Machine-learning estimates, not calculations

RuAl(110)/V$_2$C(010) interface by ML-estimated r2SCAN+rVV10 -> work of separation (WoS) 4.5 J/m^2
KHoS$_2$(0001)/MgBr$_2$(0001) interface by ML-estimated r2SCAN+rVV10 -> work of separation (WoS) 0.2 J/m^2
ScPt(110)/CaMg$_2$Bi$_2$(0001) interface by ML-estimated r2SCAN+rVV10 (remark: this method failed a lab check: work of separation) -> work of separation (WoS) 1.4 J/m^2
ScSi(010)/Tm(0001) interface by ML-estimated r2SCAN+rVV10 -> work of separation (WoS) 2.3 J/m^2
Sm(0001)/NbIr(101) interface by ML-estimated r2SCAN+rVV10 -> work of separation (WoS) 3.5 J/m^2
LiPb(11-20)/AlB2-type YSi$_2$(10-10) interface by ML-estimated r2SCAN+rVV10 -> work of separation (WoS) 1 J/m^2
Fm-3m ZrB12(111) on Fm-3m Rh(111) by ML-estimated r2SCAN+rVV10 -> work of separation (WoS) 5.9 J/m^2
YSi(010)/Ta$_2$N(10-10) interface by ML-estimated r2SCAN+rVV10 -> work of separation (WoS) 2.5 J/m^2
Au$_2$O$_3$(110)/cubic CdS(110) interface by ML-estimated r2SCAN+rVV10 -> work of separation (WoS) 2.2 J/m^2
Sc$_3$InN(110)/CoSi(110) interface by ML-estimated r2SCAN+rVV10 -> work of separation (WoS) 3.2 J/m^2
Fm-3m Pt(100) on Pmc21 InGaN2(100) [wurtzite (11-20)] by ML-estimated r2SCAN+rVV10 (remark: this method failed a lab check: work of separation) -> work of separation (WoS) 2.9 J/m^2
hexagonal C(0001)/ZrH$_2$(101) interface by ML-estimated r2SCAN+rVV10 -> work of separation (WoS) 0.4 J/m^2